Estimates for ideal, clean interfaces

[surrogate r2SCAN+rVV10] CoGa(110) with a PrMg(100) overlayer: ideal work of separation = 2.7 J m-2
[surrogate r2SCAN+rVV10] hexagonal NbN(101̄0) with a Cr₂AlC(0001) overlayer: ideal work of separation = 4 J m-2
[surrogate r2SCAN+rVV10] cubic ZnS(110) with a Pd₃Te₂(010) overlayer (remark: this method failed a lab check: work of separation): ideal work of separation = 0.7 J m-2
[surrogate r2SCAN+rVV10] CuPd(110)/CaZrO₃(001) (remark: this method failed a lab check: a work of adhesion's change between two substrates): ideal work of separation = 1.2 J m-2
[surrogate r2SCAN+rVV10] F-43m AlP(110) on I-42d ZnGeAs2(100): ideal work of separation = 1.2 J m-2
[surrogate r2SCAN+rVV10] AgAlTe₂(110) with a NbRu(101) overlayer (remark: this method failed a lab check: work of separation): ideal work of separation = 2.1 J m-2
[surrogate r2SCAN+rVV10] SrCaSn(100) with a Ni₃Ge(100) overlayer (remark: this method failed a lab check: work of separation): ideal work of separation = 1.9 J m-2
[surrogate r2SCAN+rVV10] NaO(101̄0) with a TiO₂(100) (P4₂/mnm) overlayer: ideal work of separation = 1.2 J m-2
[surrogate r2SCAN+rVV10] Ba₄As₂O(001) with a NiSi(001) overlayer (remark: this method failed a lab check: work of separation): ideal work of separation = 1.6 J m-2
[surrogate r2SCAN+rVV10] Ti₈C₅(011̄2) with a Ti₃InN(100) overlayer: ideal work of separation = 4.7 J m-2
[surrogate r2SCAN+rVV10] Pt₂Si₃(0001) with a MnGa(001) overlayer: ideal work of separation = 3.4 J m-2
[surrogate r2SCAN+rVV10] MoSe₂(0001) with a ZnSnAs₂(101) overlayer: ideal work of separation = 0.3 J m-2
[surrogate r2SCAN+rVV10] V₅Si₃(100) with a Hf₂Si(001) overlayer: ideal work of separation = 4.6 J m-2
[surrogate r2SCAN+rVV10] V₂MoO₈(010) with an InN(101̄0) overlayer: ideal work of separation = 1.5 J m-2
[surrogate r2SCAN+rVV10] P63/mmc Sr(10-11) on R3m KNO3(11-20) (remark: this method failed a lab check: work of separation): ideal work of separation = 1.2 J m-2
[surrogate r2SCAN+rVV10] R-3m Ti5Al2C3(0001) on P63/mmc Os(0001): ideal work of separation = 5.6 J m-2
[surrogate r2SCAN+rVV10] Rb₂S(110) with a KLuS₂(101̄4) overlayer: ideal work of separation = 0.4 J m-2
[surrogate r2SCAN+rVV10] I41md NbAs(001) on Fm-3m CaO(100) (remark: this method failed a lab check: work of separation): ideal work of separation = 2.7 J m-2
[surrogate r2SCAN+rVV10] Si₃Ge(112) [diamond structure (110)] with a MgSe₂(110) overlayer: ideal work of separation = 1.4 J m-2
[surrogate r2SCAN+rVV10] Os(101̄1) with a CuSe₂(010) overlayer: ideal work of separation = 2.8 J m-2
[surrogate r2SCAN+rVV10] KZnF₃(100) with a SrZnF₄(001) overlayer: ideal work of separation = 0.7 J m-2
[surrogate r2SCAN+rVV10] Ti(0001)/corundum-structured Al₂O₃(011̄2) (remark: this method failed a lab check: a work of adhesion's change between two substrates): ideal work of separation = 2.6 J m-2
[surrogate r2SCAN+rVV10] Fd-3m YRh2(111) on Immm RbO(011) (remark: this method failed a lab check: work of separation): ideal work of separation = 1.1 J m-2
[surrogate r2SCAN+rVV10] K(110) on LaOCl(001) (matlockite structure) (remark: this method failed a lab check: a work of adhesion's change between two substrates): ideal work of separation = 0.3 J m-2